Y<sub>3</sub>Pd<sub>2</sub>Ge<sub>4</sub> (space group C2/m); ML-r²SCAN; predicted band gap: 0.00 eV
Ca<sub>8</sub>BiAs<sub>5</sub> (space group I-4), (1 0 3) face; ML-r²SCAN+rVV10; surface energy: 0.80 J/m2
Al<sub>7</sub>Ag<sub>7</sub>Te<sub>5</sub>IrSe<sub>12</sub> (space group R3m), 300 K; ML-r²SCAN; isotopically pure lattice thermal conductivity: 0.69 W/(m K)
La<sub>3</sub>MgAlS<sub>7</sub> (space group P6<sub>3</sub>), lanthanum antisite on the magnesium site (La<sub>Mg</sub>); ML-HSE06 (remark: further charges may be stable); transition level above valence band (+1/0): 3.07 eV
KMg<sub>5</sub>Ga<sub>8</sub>Pt<sub>6</sub> (space group P1); ML-r²SCAN; bulk modulus: 77 GPa
interface between a-Lu<sub>0.6</sub>Pt<sub>0.4</sub>O<sub>1.7</sub> and GaN; ML-r²SCAN with hybrid band edges (remark: a learned potential made the glass; this method failed a lab check); electron barrier: 0.98 eV
scandium tantalate (space group Pnc2); ML-HSE06; electronic permittivity: 4.38
amorphous germanium-silicon-antimony-selenium (27 at.% Ge, 22 at.% Si, 16 at.% Sb and 35 at.% Se); an ML model of a learned potential; density: 4.36 g/cm³
Ge<sub>2</sub>TcO<sub>6</sub> (space group Pbcn); ML-r²SCAN; hole mass: 5.3 m_e
Ho<sub>2</sub>(C<sub>2</sub>Mo<sub>4</sub>)(HPMo<sub>3</sub>)<sub>2</sub>·4H<sub>2</sub>O (space group P-1); ML-HSE06 (remark: 4f levels left out); predicted band gap: 0.09 eV
Cu3Au(111) on TiO2(101) (rutile structure); ML-r²SCAN+rVV10 (remark: this method failed a lab check); work of separation: 0.91 J/m²
Cd<sub>5</sub>Hg<sub>15</sub>Te<sub>4</sub>Se<sub>16</sub> (space group P3m1), Cd_Te + Te_Cd antisite pair, charge: 0; ML-r²SCAN; energy to exchange two nearby atoms: 1.29 eV
double-layer Hg<sub>2</sub>AgO<sub>2</sub>Br<sub>2</sub>; ML-r²SCAN+rVV10 (remark: this method failed a lab check); work of separation: 0.340 J/m²
MgAl<sub>2</sub> (space group I4/m), (1 3 0) face; ML-r²SCAN; work function: 3.87 eV
a-Al-Si-Zn-Ca-O (cation ratio Al:Si:Zn:Ca = 60:21:16:3); ML-r²SCAN+rVV10 (remark: a learned potential made the glass); density: 3.24 g/cm³
Sc<sub>2</sub>GeSe<sub>4</sub> (space group Fd-3m), calcium at the scandium position (Ca<sub>Sc</sub>); an ML model of the study of a defect (r²SCAN+rVV10, against HSE06's band edges) (remark: further charges may be stable); defect's formation energy in mid-gap, under the growth that favours it: -0.15 eV